Task: estimate the ML-r²SCANh result for YBe2VN4 (yttrium beryllium vanadium nitride) [No. 121].
Answer: static dielectric constant κ 16.8

Task: estimate the ML-r²SCANh result for BaAl2O4 (barium aluminum oxide) [No. 227].
Answer: static dielectric constant κ 13.8

Task: estimate the ML-DFT-r2SCAN result for Ba2Ti2AlAsN6 [P1].
Answer: static dielectric constant κ 17.4

Task: estimate the ML-DFT-r2SCAN result for Li4ZrAs2O9 [No. 14].
Answer: static dielectric constant κ 9.8

Task: estimate the ML-DFT-r2SCAN result for Ba2ZrNF5 [No. 2].
Answer: static dielectric constant κ 14.9

Q: What does ML-DFT-r2SCAN give for CaSeO3 [No. 62]?
A: The static dielectric constant κ is 8.9.

Task: estimate the ML-r²SCANh result for YScO3 (yttrium scandium oxide) [No. 155].
Answer: static dielectric constant κ 17.2

Q: What does ML-r²SCAN and r²SCAN+rVV10 give for Cs3Sb (cesium antimonide) [No. 225]?
A: The static dielectric constant κ is 16.6.